Estimates, from a fitted model

Columns: ML-estimated bandgap [electron-volts]; ML-estimated formation enthalpy [eV/atom]; ML-estimated volume per atom [Å³]
AgFe0.7Y0.3O2.058 2.04 -1.56 13.42
Fm-3m PbTe0.09Se0.91 0.19 -0.48 29.2
MnBiSe 0.61 -0.43 25.2
CuC0.99S0.952N0.952I0.01 3.83 0.16 17.06
Gd0.95Pr0.05OF 6.45 -4.17 14.02
Li0.1Zn0.42Ge1.58Ga0.9N3 3.14 -0.44 12.09
Rb2Nd2Ti3S10 1.22 -1.77 24.2
Cs2Hg2CoCl8 3.07 -1.38 29.6